Machine-learning estimates, not calculations

compound  symmetry  system  theory  remark  result
InGaZnO4  P2/m  interstitial Cr next to interstitial N, an ordered alloy  ML-estimated HSE06  shallow levels aren't counted  position of the +2/+1 level above the VBM 1.8 eV
theta-Al2O3  C2/m  Sb_Al-V_O complex  ML-HSE06  shallow levels aren't counted  transition level above valence band (0/-1) 5.73 eV
SiC  -  vacancy-assisted Fe on Si sites (with V_Si), q = +2, 4H  ML-predicted HSE06  -  migration barrier 5.82 eV
rutile SnO2  -  substitutional La on the Sn sublattice paired with a Sn vacancy  estimated HSE06  -  energy gain upon La_Sn(0) + v_Sn(0) → La_Sn–v_Sn(0) 2.48 eV